According to ML-r²SCAN+rVV10 with HSE06 band edges, Fm-3m NdSb(100) on R-3c CaCO3(0001) (remark: this method failed a lab check; 4f levels left out) has a φ_Bn of 2.99 eV.
According to ML-r²SCAN+rVV10, melt-quenched amorphous Hf–B–P–Mg–O (18.8 at.% Hf, 9.1 at.% B, 4.5 at.% P, 2.4 at.% Mg and 65.1 at.% O) (remark: a learned potential made the glass) has a gravimetric density of 6.37 g/cm³.
At the ML-r²SCAN+rVV10 level, melt-quenched amorphous Al–Si–O–N (27.8 at.% Al, 12.5 at.% Si, 46 at.% O and 13.7 at.% N) (remark: a learned potential made the glass) shows a Young's modulus of 157 GPa.
At the ML-DFT (r2SCAN) level, Ce3FeGe2 [Pnma, #62] shows a formation enthalpy of -0.60 eV atom⁻¹.
At the ML-hybrid DFT (HSE06) level, antisite selenium on the gallium sublattice in silver gallium selenide (AgGaSe2) [I-42d, #122] (remark: further charges may be stable) shows a transition level ε(0/−) measured from the VBM of 0.80 eV.
According to ML-DFT (r2SCAN), melt-quenched amorphous Al–Si–Y–O–N (16.6 at.% Al, 16.2 at.% Si, 4.9 at.% Y, 57.3 at.% O and 5 at.% N) (remark: a learned potential made the glass) has an energy of formation of -2.95 eV atom⁻¹.
At the ML-r²SCAN+rVV10 with HSE06 band edges level, monolayer SnSe on Au(111) (remark: this method failed a lab check) shows a φ_Bn of 1.02 eV.
According to ML-DFT (r2SCAN), a Si3Ca gate on a-HfO2, with 2 O/nm² at the interface (remark: a learned potential made the glass) has an unrelaxed work of adhesion of 2.62 J m⁻².
At the ML-DFT (r2SCAN) level, MnGd2O4 [P2/m, #10] shows an estimated E_gap of 1.71 eV.
According to ML-r²SCAN+U+rVV10, the (101) surface of Ni3B2O6 [P-1] has a valence band maximum below the vacuum level of 6.09 eV.
According to ML-r²SCAN+rVV10, melt-quenched amorphous Ca–Y–O (33.1 at.% Ca, 13.5 at.% Y and 53.4 at.% O) (remark: a learned potential made the glass) has a Young's modulus of 78 GPa.
According to ML-DFT (r2SCAN), Sc13Fe3 [Amm2, #38] has a formation enthalpy of 0.05 eV atom⁻¹.
According to ML-DFT (r2SCAN), hafnium diarsenide (HfAs2) [P4/nmm, #129] has an unscreened plasma frequency of 5.43 eV.
According to ML-DFT (r2SCAN), Zr2VSi2C2 [P-3m1, #164] has an estimated E_gap of 0.00 eV.
At the ML-r²SCAN+rVV10 level, HfO2(010) [Pbca] on rhombohedral TlBiS2(01-12), fit 2 (remark: this method failed a lab check) shows a work of separation of 0.95 J m⁻².
According to ML-r²SCAN+U, NiSbO4 [Imma, #74] has a m_h of 2.42 mₑ.